Surrogate-model predictions

1. monoclinic HfO2, Nb_Hf-C_i pair: estimated HSE06 binding energy (positive if they attract) (Nb_Hf(+1) + C_i(+4) → Nb_Hf–C_i(+5)) -0.63 eV